Surrogate-model predictions

Pnma NiSi(111) on P-3m1 SrMg2As2(0001) was studied in ML-r2SCAN+rVV10 (remark: this method failed a lab check: work of separation), where its W_sep equals 1.77 J/m^2. Ti6O(0001) [P-31c] on a K2Te(111) [Fm-3m] substrate was studied in ML-r2SCAN+rVV10 (remark: this method failed a lab check: work of separation), where its W_sep equals 0.86 J/m^2. Within ML-r2SCAN+rVV10, Nb2Se(001) [C2/m] on a Li(110) [Im-3m] substrate is found to have a W_sep of 1.24 J/m^2. Within ML-r2SCAN+rVV10, HfO2(111) [Fm-3m] on a LaOS(110) [Cmce] substrate is found to have a W_sep of 0.77 J/m^2.